ML-hybrid DFT (HSE06) gives Bi2ZnK2Cs2 (R-3m) an estimated Eg^dir (with SOC) of 0.82 eV.
ML-hybrid DFT (HSE06) gives Cd3BeTe4 (P-43m) an estimated Eg^dir (with SOC) of 1.76 eV.